Q: What does ML-r²SCAN+U shifted to the HSE06 gap give for Ni$_9$VCa$_2$NO$_{19}$ [C2/m, No. 12]?
A: The refractive index extrapolated to infinite wavelength is 2.32.

Q: What does ML-r²SCAN+rVV10 shifted to the HSE06 gap give for Cs9Rb3Sb4Te16 [Pnma]?
A: The refractive index extrapolated to infinite wavelength is 2.48.

Q: What does ML-r²SCAN+rVV10 shifted to the HSE06 gap give for Cs3AlTl4Cd3Cl18 [P21/m]?
A: The refractive index extrapolated to infinite wavelength is 1.83.

Q: What does ML-r²SCAN shifted to the HSE06 gap + spin-orbit coupling give for Al$_6$Ca$_4$KIO$_{14}$ [Pm, No. 6]?
A: The refractive index extrapolated to infinite wavelength is 1.74.

Q: What does ML-r²SCAN+rVV10 shifted to the HSE06 gap give for Pr$_2$CaTe$_3$S [R32, No. 155]?
A: The refractive index extrapolated to infinite wavelength is 2.78.

Task: estimate the ML-r²SCAN shifted to the HSE06 gap + spin-orbit coupling result for Bi$_2$OSe$_2$ [P4/nmm, No. 129].
Answer: refractive index extrapolated to infinite wavelength 4.73

Task: estimate the ML-r²SCAN shifted to the HSE06 gap result for Dy$_4$Si$_2$O$_7$S$_3$ [I4$_1$/amd, No. 141].
Answer: refractive index extrapolated to infinite wavelength 2.17

Task: estimate the ML-r²SCAN+rVV10 shifted to the HSE06 gap result for C$_{10}$H$_{14}$N$_8$O$_4$S$_2$ [P2$_1$/c, No. 14].
Answer: refractive index extrapolated to infinite wavelength 1.73

Task: estimate the ML-r²SCAN shifted to the HSE06 gap result for La3GdO4Cl4 [Pmm2].
Answer: refractive index extrapolated to infinite wavelength 1.94

Task: estimate the ML-r²SCAN+rVV10 shifted to the HSE06 gap result for Cd$_2$CaP$_2$ [P$\bar{3}$m1, No. 164].
Answer: refractive index extrapolated to infinite wavelength 3.10

Task: estimate the ML-r²SCAN shifted to the HSE06 gap result for CdCsPO$_4$ [P2$_1$/m, No. 11].
Answer: refractive index extrapolated to infinite wavelength 1.65

Task: estimate the ML-r²SCAN+rVV10 shifted to the HSE06 gap result for TaOF$_3$ [C2/m, No. 12].
Answer: refractive index extrapolated to infinite wavelength 1.72

Task: estimate the ML-r²SCAN shifted to the HSE06 gap result for In$_2$Sc$_2$Cs$_2$O$_7$ [P$\bar{3}$1m, No. 162].
Answer: refractive index extrapolated to infinite wavelength 1.92

Task: estimate the ML-r²SCAN+rVV10 shifted to the HSE06 gap result for Nd$_4$Li$_4$Se$_7$S [Pbcm, No. 57].
Answer: refractive index extrapolated to infinite wavelength 2.57

Q: What does ML-r²SCAN shifted to the HSE06 gap give for Cs2PdAuH6 [I4/mmm]?
A: The refractive index extrapolated to infinite wavelength is 2.36.

Q: What does ML-r²SCAN+rVV10 shifted to the HSE06 gap give for Zn$_2$Te$_3$ [P$\bar{1}$, No. 2]?
A: The refractive index extrapolated to infinite wavelength is 3.06.